ML estimates (not simulated directly):

Calculations on stannite-type Cu2MnGeSe4 with ML-r2SCAN shifted to the HSE06 gap yield a refractive index at long wavelengths of 3.0.
Calculations on PuTaO4 (P2/c, no. 13) with ML-r2SCAN shifted to the HSE06 gap yield a refractive index at long wavelengths of 2.1.
With ML-r2SCAN+rVV10 shifted to the HSE06 gap, we obtain for C17H22O5Se (P1, no. 1) a refractive index at long wavelengths of 1.7.
Calculations on CaCeReF6 (F-43m) with ML-r2SCAN shifted to the HSE06 gap yield a refractive index at long wavelengths of 1.7.
Calculations on InTiAsO6 (P-31c, no. 163) with ML-r2SCAN+U shifted to the HSE06 gap yield a refractive index at long wavelengths of 2.1.
With ML-r2SCAN+rVV10 shifted to the HSE06 gap, we obtain for B20H22S4 (C2, no. 5) a refractive index at long wavelengths of 1.9.
Calculations on RbBaGd2Ag5Te7 (P-1) with ML-r2SCAN+rVV10 shifted to the HSE06 gap yield a refractive index at long wavelengths of 2.9.
Calculations on Si6H6Ge4O4 (Cc, no. 9) with ML-r2SCAN+rVV10 shifted to the HSE06 gap yield a refractive index at long wavelengths of 2.2.
With ML-r2SCAN shifted to the HSE06 gap, we obtain for GaTaF6 (P312) a refractive index at long wavelengths of 1.59.
Calculations on Ba2LaTaO6 (C2/m) with ML-r2SCAN shifted to the HSE06 gap yield a refractive index at long wavelengths of 2.0.
Calculations on TlCoInF6 (C2) with ML-r2SCAN+U+rVV10 shifted to the HSE06 gap yield a refractive index at long wavelengths of 1.57.
With ML-r2SCAN+rVV10 shifted to the HSE06 gap, we obtain for C5H5N5 (P21/c, no. 14) a refractive index at long wavelengths of 1.8.
With ML-r2SCAN shifted to the HSE06 gap, we obtain for Cs2CeO3 (Cmc21) a refractive index at long wavelengths of 1.8.
With ML-r2SCAN shifted to the HSE06 gap, we obtain for Sr3LaH9 (P3m1, no. 156) a refractive index at long wavelengths of 2.1.
With ML-r2SCAN+rVV10 shifted to the HSE06 gap, we obtain for RbNaThSe3 (Cmcm, no. 63) a refractive index at long wavelengths of 2.2.
Calculations on Li2BiNi3O8 (P4332, no. 212) with ML-r2SCAN+U shifted to the HSE06 gap yield a refractive index at long wavelengths of 2.4.
With ML-r2SCAN shifted to the HSE06 gap, we obtain for BaCuP2O7 (P21/c, no. 14) a refractive index at long wavelengths of 1.7.
With ML-r2SCAN shifted to the HSE06 gap with spin–orbit coupling, we obtain for BaGe4S5 (I4/mmm, no. 139) a refractive index at long wavelengths of 3.9.
Calculations on C8H14O12Sr2 (P21/c, no. 14) with ML-r2SCAN+rVV10 shifted to the HSE06 gap yield a refractive index at long wavelengths of 1.60.
With ML-r2SCAN shifted to the HSE06 gap, we obtain for strontium vanadate chlorapatite (Sr5V3O12Cl) a refractive index at long wavelengths of 1.9.
With ML-r2SCAN+rVV10 shifted to the HSE06 gap, we obtain for As4H12F2Ga2I2O8P2 (P-1, no. 2) a refractive index at long wavelengths of 1.8.
With ML-r2SCAN+rVV10 shifted to the HSE06 gap, we obtain for Rb2NaNbTe4 (Fddd, no. 70) a refractive index at long wavelengths of 2.4.
Calculations on Na2MnRh2S6 (C2/m, no. 12) with ML-r2SCAN shifted to the HSE06 gap yield a refractive index at long wavelengths of 3.1.
With ML-r2SCAN+rVV10 shifted to the HSE06 gap, we obtain for C6H15AgF6N3Ge (P-1, no. 2) a refractive index at long wavelengths of 1.56.
Calculations on Ho3AlS6 (Cmc21, no. 36) with ML-r2SCAN+rVV10 shifted to the HSE06 gap yield a refractive index at long wavelengths of 2.4.
With ML-r2SCAN shifted to the HSE06 gap, we obtain for MgCrO4 (I41/amd, no. 141) a refractive index at long wavelengths of 2.2.
With ML-r2SCAN+U shifted to the HSE06 gap, we obtain for TlCuO (I-4m2, no. 119) a refractive index at long wavelengths of 2.7.
Calculations on TlBa2AcF8 (I-4m2, no. 119) with ML-r2SCAN shifted to the HSE06 gap yield a refractive index at long wavelengths of 1.59.
With ML-r2SCAN+rVV10 shifted to the HSE06 gap, we obtain for Ba(AsF6)F (P-1, no. 2) a refractive index at long wavelengths of 1.49.
Calculations on K3GaU2O9 (P-3m1, no. 164) with ML-r2SCAN shifted to the HSE06 gap with spin–orbit coupling yield a refractive index at long wavelengths of 2.0.
With ML-r2SCAN+rVV10 shifted to the HSE06 gap, we obtain for NeSF6 (R3m) a refractive index at long wavelengths of 1.39.
Calculations on TiTaVCo3Ge2Bi (Cm, no. 8) with ML-r2SCAN shifted to the HSE06 gap yield a refractive index at long wavelengths of 4.5.